Estimated by a model fitted to DFT

1. ZnO(10-10) grown on monoclinic BiVO4(110): ML-r2SCAN+rVV10 interface separation energy 1 J/m^2
2. SrHg(110) grown on ScGe2(021): ML-r2SCAN+rVV10 interface separation energy 1.83 J/m^2
3. β-W(111) grown on Cu2GeTe3(101): ML-r2SCAN+rVV10 interface separation energy 3.65 J/m^2
4. Fm-3m HoN(100) on P42/nmc HfO2(001): ML-r2SCAN+rVV10 interface separation energy 1.64 J/m^2
5. Ti2InN(0001) grown on MgSe(100): ML-r2SCAN+rVV10 (remark: this method failed a lab check: work of separation) interface separation energy 2.01 J/m^2
6. HfMo2(110) grown on Ru7B3(11-20): ML-r2SCAN+rVV10 interface separation energy 5.7 J/m^2
7. Zn(10-10) grown on Nb4N5(100): ML-r2SCAN+rVV10 interface separation energy 1.57 J/m^2
8. LuMg(110) grown on Nb(110): ML-r2SCAN+rVV10 interface separation energy 3 J/m^2
9. ZrAl3(101) grown on MgB2(0001): ML-r2SCAN+rVV10 interface separation energy 4.88 J/m^2
10. Nb6C5(11-1) grown on ZrB2(11-20): ML-r2SCAN+rVV10 interface separation energy 3.85 J/m^2
11. I4/mmm Pt2Si(112) on Fm-3m Pt(111): ML-r2SCAN+rVV10 interface separation energy 3.52 J/m^2
12. TmIn3(111) grown on Ru(10-10): ML-r2SCAN+rVV10 interface separation energy 3.6 J/m^2
13. B-terminated CuAl2-structured W2B(001)–Cr(110) interface: ML-r2SCAN+rVV10 (remark: this method has passed no lab check, and failed one on pairs that react) work of interfacial separation per unit area 4.96 J/m^2
14. CaSO4(010) grown on Y2Ge2O7(001): ML-r2SCAN+rVV10 interface separation energy 1.03 J/m^2
15. NbAs(001) grown on Mo3Ga(110): ML-r2SCAN+rVV10 interface separation energy 4.93 J/m^2
16. Cmcm ZrSi(010) on I-42m Cu2ZnGeSe4(001): ML-r2SCAN+rVV10 (remark: this method failed a lab check: work of separation) interface separation energy 1.56 J/m^2
17. ZrW2(100) grown on Sb(0001): ML-r2SCAN+rVV10 interface separation energy 2.82 J/m^2
18. I4/mcm Ta2B(001) on I4/mmm Pt2Si(100): ML-r2SCAN+rVV10 interface separation energy 4.56 J/m^2
19. MgAg(110) grown on Ag2GeS3(100): ML-r2SCAN+rVV10 (remark: this method failed a lab check: work of separation) interface separation energy 1.02 J/m^2
20. TaGe2(0001) grown on Er2O2Se(0001): ML-r2SCAN+rVV10 (remark: this method failed a lab check: work of separation) interface separation energy 1.41 J/m^2
21. Pm-3m Ni3Si(111) on P63mc KSnAs(10-10): ML-r2SCAN+rVV10 (remark: this method failed a lab check: work of separation) interface separation energy 1.39 J/m^2
22. Pt2Ge(10-11) grown on Ni3Si(100): ML-r2SCAN+rVV10 interface separation energy 3.93 J/m^2
23. Fd-3m SrPd2(111) on R-3m RbHoSe2(10-14): ML-r2SCAN+rVV10 (remark: this method failed a lab check: work of separation) interface separation energy 0.99 J/m^2
24. P-3m1 Ta2C(0001) on Cmc21 Ca3Ti2O7(100): ML-r2SCAN+rVV10 (remark: this method failed a lab check: work of separation) interface separation energy 1.57 J/m^2
25. RbCaF3(110) grown on Cs2HgO2(001): ML-r2SCAN+rVV10 interface separation energy 0.22 J/m^2
26. M′-fergusonite-structured YTaO4(−111)–Ca(001) interface: ML-r2SCAN+rVV10 (remark: this method failed a lab check: a work of adhesion's change between two substrates) work of interfacial separation per unit area 1.13 J/m^2
27. P4/mmm Ba2Nb5O9(001) on Pm-3m PrB6(111): ML-r2SCAN+rVV10 interface separation energy 1.13 J/m^2
28. MoP2(010) grown on Ti2InN(0001): ML-r2SCAN+rVV10 interface separation energy 3.7 J/m^2
29. InTe(110) grown on FeP2(101): ML-r2SCAN+rVV10 (remark: this method failed a lab check: work of separation) interface separation energy 1.2 J/m^2
30. CoSn(10-10) grown on MgAg(111): ML-r2SCAN+rVV10 interface separation energy 2.58 J/m^2
31. Cu(100) grown on perovskite CaSnO3(010): ML-r2SCAN+rVV10 (remark: this method failed a lab check: work of separation) interface separation energy 1.77 J/m^2
32. Mo5Si3(100) grown on HoTe(100): ML-r2SCAN+rVV10 interface separation energy 2.22 J/m^2